Estimates for ideal, clean interfaces

{"formula": "monoclinic Lu2SiO5(20-1) with a monoclinic TaAs2(10-1) overlayer", "xc": "estimated r2SCAN+rVV10", "remark": "this method failed a lab check: work of separation", "work of separation [J m⁻²]": 0.93}
{"formula": "monoclinic LaTaO4(100) with a bcc Mo(110) overlayer", "xc": "estimated r2SCAN+rVV10", "remark": "this method failed a lab check: work of separation", "work of separation [J m⁻²]": 1.28}
{"formula": "R3m GeTe(11-20) on Ama2 Sr2SnS4(100)", "xc": "estimated r2SCAN+rVV10", "work of separation [J m⁻²]": 0.49}
{"formula": "orthorhombic CuSbS2(001) with a tetragonal RbAlF4(100) overlayer", "xc": "estimated r2SCAN+rVV10", "work of separation [J m⁻²]": 0.31}
{"formula": "trigonal SrZn2P2(0001) with a bcc Ra(100) overlayer", "xc": "estimated r2SCAN+rVV10", "remark": "this method failed a lab check: work of separation", "work of separation [J m⁻²]": 0.91}
{"formula": "tetragonal HgI2(001) with a cubic ThN(111) overlayer", "xc": "estimated r2SCAN+rVV10", "remark": "this method failed a lab check: work of separation", "work of separation [J m⁻²]": 2.21}
{"formula": "cubic LiBr(110) with a perovskite LaRhO3(100) overlayer", "xc": "estimated r2SCAN+rVV10", "work of separation [J m⁻²]": 1.38}
{"formula": "trigonal CaZn2P2(0001) with an orthorhombic YGe3(010) overlayer", "xc": "estimated r2SCAN+rVV10", "remark": "this method failed a lab check: work of separation", "work of separation [J m⁻²]": 1.43}
{"formula": "rhombohedral MgAl2Se4(0001) with a hexagonal ZrNi3(0001) overlayer", "xc": "estimated r2SCAN+rVV10", "remark": "this method failed a lab check: work of separation", "work of separation [J m⁻²]": 0.66}
{"formula": "monoclinic PbTi3O7(100) with a B2 HoRh(110) overlayer", "xc": "estimated r2SCAN+rVV10", "remark": "this method failed a lab check: work of separation", "work of separation [J m⁻²]": 1.72}
{"formula": "Pm-3m SmRh(100) on R-3c ScBO3(10-14)", "xc": "estimated r2SCAN+rVV10", "remark": "this method failed a lab check: work of separation", "work of separation [J m⁻²]": 1.42}
{"formula": "kagome CoSn(10-10) with a β-W(100) overlayer", "xc": "estimated r2SCAN+rVV10", "work of separation [J m⁻²]": 4.53}
{"formula": "Pt(111)/Ru-terminated RuSi(111) (caesium chloride structure) stack", "xc": "estimated r2SCAN+rVV10", "remark": "this method has passed no lab check, and failed one on pairs that react", "work of separation [J m⁻²]": 3.78}
{"formula": "hexagonal Pm(0001) with an orthorhombic Y3Ge5(010) overlayer", "xc": "estimated r2SCAN+rVV10", "work of separation [J m⁻²]": 2.14}
{"formula": "P-6m2 MoC(10-10) on Fd-3m LaRu2(110)", "xc": "estimated r2SCAN+rVV10", "work of separation [J m⁻²]": 4.56}
{"formula": "B20 PdGa(110) with a tetragonal VNi3(101) overlayer", "xc": "estimated r2SCAN+rVV10", "work of separation [J m⁻²]": 3.81}
{"formula": "tetragonal Rb2CaH4(001) with a tetragonal AgYTe2(001) overlayer", "xc": "estimated r2SCAN+rVV10", "work of separation [J m⁻²]": 0.26}
{"formula": "cubic YZn(100) with a tetragonal ZrS(001) overlayer", "xc": "estimated r2SCAN+rVV10", "work of separation [J m⁻²]": 2.02}
{"formula": "cubic TaN(100) with a bcc Cs(110) overlayer", "xc": "estimated r2SCAN+rVV10", "work of separation [J m⁻²]": 0.42}
{"formula": "tetragonal Y2BiO2(001) with a hexagonal NbN(10-10) overlayer", "xc": "estimated r2SCAN+rVV10", "work of separation [J m⁻²]": 2.93}
{"formula": "hexagonal Be(0001) with a fcc Pb(110) overlayer", "xc": "estimated r2SCAN+rVV10", "work of separation [J m⁻²]": 1.29}
{"formula": "CrB-type TaB(111) with a hexagonal Zn(0001) overlayer", "xc": "estimated r2SCAN+rVV10", "work of separation [J m⁻²]": 2.74}
{"formula": "P4/nmm Ba2OTe(001) on P2/c ScTaO4(010)", "xc": "estimated r2SCAN+rVV10", "work of separation [J m⁻²]": 0.96}
{"formula": "perovskite LaLuO3(100) with a cubic LaPd3(110) overlayer", "xc": "estimated r2SCAN+rVV10", "remark": "this method failed a lab check: work of separation", "work of separation [J m⁻²]": 1.98}